# Neural-network predictions for materials that may not exist (not first-principles results)

Q: What does ML-r²SCAN+rVV10 and r²SCAN give for rhombohedral K₂O [R3̄m]?
A: The mean longitudinal optical phonon energy is 44.1 meV.

Q: What does ML-r²SCAN give for Mg4P2O9 [P-3c1]?
A: The mean longitudinal optical phonon energy is 87.7 meV.

Q: What does ML-r²SCAN give for NaZnPaO4 [P-3]?
A: The mean longitudinal optical phonon energy is 56.8 meV.

Task: estimate the ML-r²SCAN result for monoclinic Ca₂P₂S₆ [P2₁/c].
Answer: mean longitudinal optical phonon energy 30.4 meV

Task: estimate the ML-r²SCAN result for orthorhombic MgTi₂O₅ [Cmcm].
Answer: mean longitudinal optical phonon energy 88.1 meV

Q: What does ML-r²SCAN give for cubic Tb₃Ag₃Sb₄ [I4̄3d]?
A: The mean longitudinal optical phonon energy is 15.4 meV.

Q: What does ML-r²SCAN give for monoclinic MgTi₂O₂(SbO₄)₂ [P2₁/c]?
A: The mean longitudinal optical phonon energy is 81.3 meV.

Task: estimate the ML-r²SCAN result for trigonal La₄MgZn₂W₂O₁₅ [P321].
Answer: mean longitudinal optical phonon energy 62.4 meV

Task: estimate the ML-r²SCAN result for orthorhombic NaGdTaNbO₇ [Imma].
Answer: mean longitudinal optical phonon energy 71.8 meV

Task: estimate the ML-r²SCAN result for tetragonal ZrAs₂S₆ [P4₂/m].
Answer: mean longitudinal optical phonon energy 32.2 meV

Q: What does ML-r²SCAN give for AgTa(PO4)2 [C2/m]?
A: The mean longitudinal optical phonon energy is 63.9 meV.

Q: What does ML-r²SCAN+rVV10 and r²SCAN give for monoclinic C₆H₈N₄O₄ [Cc]?
A: The mean longitudinal optical phonon energy is 54.4 meV.